Estimated by a model fitted to DFT

| Compound | Symmetry | Case | Theory | Remark | Result |
|---|---|---|---|---|---|
| silicon | - | Hf at a site normally held by Si and a single Se atom replacing Si on neighbouring sites | ML-estimated HSE06 | shallow levels aren't counted | energy of the +1/0 transition above the valence band top 0.73 eV |
| bixbyite Y2O3 | - | nearest-neighbor pair of the yttrium vacancy and a titanium atom occupying an yttrium site | surrogate HSE06 | shallow levels aren't counted | (-2/-3) level measured from the valence band maximum 4.61 eV |
| zinc-blende ZnS | - | mobile interstitial Pt [+1] | ML-predicted HSE06 | - | rate-limiting migration barrier 0.48 eV |
| Si2N2O | - | P in interstitial configuration in the +5 charge state, orthorhombic | ML-r2SCAN | - | activation energy for migration 2.03 eV |
| α-quartz SiO2 | - | Mg_Si-Re_Si pair | estimated HSE06 | - | complex binding energy with E_F at the valence band's top -0.05 eV |
| 4H-SiC | - | Sn-on-Si substitution as a nearest neighbour of N substituting for C | estimated HSE06 | - | binding energy of the +1 complex 0.15 eV |
| HfZrO4 | Pc | La on Hf's site next to Ta on Zr's site, an ordered alloy | ML-estimated HSE06 | shallow levels aren't counted | -2/-4 transition level relative to the CBM (downward) 0.27 eV |
| monoclinic HfO2 | P21/c | complex of interstitial H and an extra, interstitial Hf atom | estimated HSE06 | shallow levels aren't counted | transition level above valence band (+1/0) 4.79 eV |
| GaAs | F-43m | As-site Cl with an adjacent As vacancy carrying total charge +3, zinc-blende | ML-estimated r2SCAN | - | kinetic barrier to long-range diffusion 2.36 eV |
| α-Al2O3 | - | 1NN complex of the Ca_Al substitutional defect with one Fe atom in place of a host Al atom | estimated HSE06 | shallow levels aren't counted | CBM-referenced depth of ε(-2/-3) 0.22 eV |
| diamond | - | interstitial H next to interstitial Mn | ML-HSE06 | - | binding energy, neutral complex from neutral partners 3.61 eV |
| GaSb | - | O(i) carrying total charge -2, zinc-blende | ML-r2SCAN | - | kinetic barrier to long-range diffusion 1.54 eV |
| SiGe | F-43m | interstitial Ni in the 0 charge state, ordered zinc-blende | ML-r2SCAN | - | hopping barrier for long-range diffusion 0.51 eV |
| tetragonal SrTiO3 | I4/mcm | substitutional Sn on the Ti sublattice paired with a vacant Ti site | ML-predicted HSE06 | - | binding energy (Fermi level at mid-gap) -0.11 eV |
| zircon-type ZrSiO4 | - | first-neighbour pair formed by Ni substituting for Zr and Al at a site normally held by Zr | surrogate HSE06 | - | binding energy (positive if they attract) (Fermi level at mid-gap) -0.38 eV |
| zinc-blende BAs | F-43m | interstitial vanadium diffusion, 2+ charge state | estimated r2SCAN meta-GGA | - | migration barrier 2.73 eV |
| In0.5Ga0.5As, with In and Ga in alternate (001) planes (the real alloy is mostly random) | - | complex of Ca substituting for In and a vacancy on the Ga sublattice at nearest-neighbour separation | ML-HSE06 | shallow levels aren't counted | location of ε(-1/-2) above the valence band edge 0.27 eV |
| monoclinic ZrO2 | - | substitutional Nb on the Zr sublattice paired with W replacing a Zr atom | ML-predicted HSE06 | - | energy lowering upon pairing, Nb_Zr(-1) + W_Zr(-1) → Nb_Zr–W_Zr(-2) -0.08 eV |
| rhombohedral LaAlO3 | - | nearest-neighbour configuration of Si on the Al sublattice and one Sb atom in place of a host Al atom | ML-estimated HSE06 | - | charge-neutral pair binding energy 0.16 eV |
| rock-salt MgO | - | Al_Mg-Ge_Mg complex | ML-HSE06 | - | energy released by the reaction Al_Mg(+1) + Ge_Mg(-2) + 2 e⁻ → Al_Mg–Ge_Mg(-3) 1.24 eV |
| wurtzite GaN | P63mc | Ge substituting for Ga directly beside Hf at a site normally held by Ga | ML-predicted HSE06 | - | binding energy (positive if they attract) (Fermi level at the conduction band's bottom) -0.43 eV |
| β-Si3N4 | - | interstitial Y in charge state +1 | ML-r2SCAN | - | kinetic barrier to long-range diffusion 0.35 eV |
| Ge-I | - | C_i-N_i complex | ML-predicted HSE06 | - | binding energy for C_i(0) + N_i(+1) → C_i–N_i(+1) 2.38 eV |
| rock-salt TiC | - | Zr on the C site paired with a C vacancy | ML-r2SCAN | - | energy barrier for diffusion (excluding formation) 4.97 eV |